Estimated by a model fitted to DFT

With surrogate r2SCAN+rVV10, we obtain for monoclinic MoO₂(101̄) on top of α-Al(111) a work of separation of 2.7 J/m^2.
With surrogate r2SCAN+rVV10, we obtain for cubic GaSb(100) on top of β-Mg₂Si(110) a work of separation of 1 J/m^2.
Calculations on cubic NiAl(110) on top of tetragonal AlGaAs₂(112) [zincblende (110)] with surrogate r2SCAN+rVV10 (remark: this method failed a lab check: work of separation) yield a work of separation of 1.5 J/m^2.
With surrogate r2SCAN+rVV10, we obtain for fluorite-type NiSi₂(111) on top of X₁-La₂SiO₅(010) (remark: this method failed a lab check: work of separation) a work of separation of 1.2 J/m^2.
With surrogate r2SCAN+rVV10, we obtain for tetragonal Ta₃B₂(100) on top of trigonal IrGe₄(101̄1) a work of separation of 3.8 J/m^2.
Calculations on hexagonal NiSb(0001) on top of cubic TaIr₃(100) with surrogate r2SCAN+rVV10 yield a work of separation of 4.5 J/m^2.
Calculations on orthorhombic V₂B₃(010) on top of L12 Ni₃Si(110) with surrogate r2SCAN+rVV10 yield a work of separation of 5.2 J/m^2.
Calculations on hexagonal Dy(101̄0) on top of B2 YAg(110) with surrogate r2SCAN+rVV10 yield a work of separation of 1.9 J/m^2.
Calculations on P4/nmm SnO(001) on Fm-3m PbS(100) with surrogate r2SCAN+rVV10 yield a work of separation of 0.3 J/m^2.
With surrogate r2SCAN+rVV10, we obtain for tetragonal ZrO₂(001) on top of monoclinic InTaO₄(110) a work of separation of 1.5 J/m^2.
With surrogate r2SCAN+rVV10, we obtain for cubic SrHg(100) on top of tetragonal Th₂N₂Te(102) (remark: this method failed a lab check: work of separation) a work of separation of 0.9 J/m^2.
With surrogate r2SCAN+rVV10, we obtain for B1 NaI(100) on top of cubic Xe(100) a work of separation of 0.1 J/m^2.
Calculations on the Os(0001)–MgB-terminated aluminium diboride-structured MgB₂(101̄4) interface with surrogate r2SCAN+rVV10 (remark: this method has passed no lab check, and failed one on pairs that react) yield a work of separation of 3.4 J/m^2.
With surrogate r2SCAN+rVV10, we obtain for the Ir(001)–tugarinovite-structured WO₂(111) interface (remark: this method has passed no lab check, and failed one on pairs that react) a work of separation of 2.5 J/m^2.
Calculations on tetragonal Nb₃B₂(110) on top of cubic MgSe₂(110) with surrogate r2SCAN+rVV10 (remark: this method failed a lab check: work of separation) yield a work of separation of 3.5 J/m^2.
Calculations on cubic ScB₁₂(111) on top of rhombohedral MgTiO₃(0001) with surrogate r2SCAN+rVV10 (remark: this method failed a lab check: work of separation) yield a work of separation of 1.2 J/m^2.
With surrogate r2SCAN+rVV10, we obtain for orthorhombic SrSn(001) on top of tetragonal Y₂Ge₂O₇(001) (remark: this method failed a lab check: work of separation) a work of separation of 0.8 J/m^2.
Calculations on hexagonal LiPd(101̄0) on top of tetragonal W₂B(211) with surrogate r2SCAN+rVV10 yield a work of separation of 3.9 J/m^2.
With surrogate r2SCAN+rVV10, we obtain for orthorhombic PtGe₂(110) on top of body-centered tetragonal In(110) a work of separation of 1.2 J/m^2.
With surrogate r2SCAN+rVV10, we obtain for tetragonal MoSi₂(110) on top of α-Al(100) a work of separation of 2.7 J/m^2.
Calculations on Fd-3m SrPd2(100) on C2/c Ba2ZnO3(001) with surrogate r2SCAN+rVV10 (remark: this method failed a lab check: work of separation) yield a work of separation of 1.3 J/m^2.
Calculations on TiSi₂(021) (Cmcm) on top of orthorhombic Ni₂Ge(100) with surrogate r2SCAN+rVV10 yield a work of separation of 3 J/m^2.
With surrogate r2SCAN+rVV10, we obtain for rhombohedral CuFeO₂(011̄2) on top of SnSe(010) (Cmcm) a work of separation of 0.7 J/m^2.
Calculations on L12 CuAu₃(111) on top of bcc Li(111) with surrogate r2SCAN+rVV10 yield a work of separation of 2.4 J/m^2.
Calculations on the Hf(0001)–shcherbinaite-structured V₂O₅(001) interface with surrogate r2SCAN+rVV10 (remark: this method failed a lab check: a work of adhesion's change between two substrates) yield a work of separation of 4.6 J/m^2.
With surrogate r2SCAN+rVV10, we obtain for cubic MgAu(111) on top of hexagonal Re(0001) a work of separation of 2.8 J/m^2.
With surrogate r2SCAN+rVV10, we obtain for L12 ThRh₃(111) on top of palmierite-type Ba₃P₂O₈(0001) (remark: this method failed a lab check: work of separation) a work of separation of 1 J/m^2.
Calculations on the K(110)–SrO-terminated cubic perovskite-structured SrTiO₃(001) interface with surrogate r2SCAN+rVV10 (remark: this method failed a lab check: a work of adhesion's change between two substrates) yield a work of separation of 0.2 J/m^2.
With surrogate r2SCAN+rVV10, we obtain for cubic VN(100) on top of hexagonal LaGa₂(101̄2) a work of separation of 1.5 J/m^2.
Calculations on hexagonal Ti₂AlC(0001) on top of CsCl-type ThTe(111) with surrogate r2SCAN+rVV10 yield a work of separation of 2.6 J/m^2.
With surrogate r2SCAN+rVV10, we obtain for Fm-3m GeTe(100) on I4/mmm Ca4P2O(001) a work of separation of 0.9 J/m^2.
With surrogate r2SCAN+rVV10, we obtain for the Cu(001)–S-terminated 211 MAX-structured Ti₂SC(0001) interface (remark: this method has passed no lab check, and failed one on pairs that react) a work of separation of 2.1 J/m^2.